Machine-learning estimates for materials that may not exist (not simulated directly).

Calculations on Ca1 Cd1 Mg1 Se3 (C222₁) with ML-r²SCAN yield an ε∞ (r2SCAN) of 5.1.
With ML-HSE, we obtain for Ru1 S2 (Pa3̄) an ion-clamped dielectric constant of 12.
Calculations on B9 Fe5 In6 O30 (Pmma) with ML-HSE06, on the structure from r²SCAN+rVV10 yield an ion-clamped dielectric constant of 3.7.
With ML-r²SCANh, we obtain for Cu1 Mo1 Ni1 O5 (C2/c) an ion-clamped dielectric constant of 4.9.
Calculations on Na2AlSi16C4N9 (P1) with ML-r²SCAN yield an ion-clamped dielectric constant of 6.3.
With ML-HSE, we obtain for Ca6 Mn1 Na1 O32 W8 (P1) an ion-clamped dielectric constant of 3.5.
With ML-r²SCAN and r²SCAN+rVV10, we obtain for Hf1 S4 Te1 (C2/m) an ion-clamped dielectric constant of 11.
Calculations on Cs2RbPO4 (Imm2) with ML-HSE yield an ion-clamped dielectric constant of 2.5.
With ML-r²SCAN, we obtain for Na4Ag2SbP (P3121) an ε∞ (r2SCAN) of 10.
Calculations on Ga3 O14 Pb3 Sb1 Si2 (P321) with ML-r²SCAN yield an ion-clamped dielectric constant of 3.9.
With ML-r²SCAN, we obtain for As1 F6 Na1 (R3̄) an ε∞ (r2SCAN) of 1.9.
Calculations on As1 N1 Zn3 (Pm3̄m) with ML-HSE yield an ion-clamped dielectric constant of 12.
With ML-r²SCAN, we obtain for As1 O10 P1 Ta2 (P1̄) an ion-clamped dielectric constant of 3.8.
With ML-HSE, we obtain for La1 O9 P3 (P2₁/c) an ion-clamped dielectric constant of 2.6.
With ML-r²SCAN, we obtain for Br9 K2 Nb3 (C2/m) an ε∞ (r2SCAN) of 4.3.
With ML-HSE06, on the structure from r²SCAN+U, we obtain for Ni1 O3 Pu1 (P1̄) an ion-clamped dielectric constant of 5.4.
Calculations on Mg2BeZnSeS3 (Cm) with ML-HSE yield an ion-clamped dielectric constant of 4.5.
With ML-r²SCAN, we obtain for Mo7 O32 Si4 W1 (C2) an ε∞ (r2SCAN) of 3.8.
With ML-HSE06, on the structure from r²SCAN+rVV10, we obtain for Ag3 Al3 Cu1 Pb3 S10 Tl1 (Cc) an electronic contribution to the relative permittivity at the HSE06 level of 6.8.
Calculations on Ca1 Ni1 O8 Te2 (R3̄) with ML-HSE yield an ion-clamped dielectric constant of 3.5.
With ML-r²SCAN, we obtain for KLiTe (Pnma) an ε∞ (r2SCAN) of 4.2.
Calculations on C1 N5 Na3 (Pm3̄m) with ML-r²SCAN yield an ion-clamped dielectric constant of 2.5.
With ML-r²SCAN, we obtain for Sc2 Se4 Zn1 (P6₃mc) an ε∞ (r2SCAN) of 7.9.
With ML-r²SCAN, we obtain for Na3KHf2O6 (P4mm) an ε∞ (r2SCAN) of 3.1.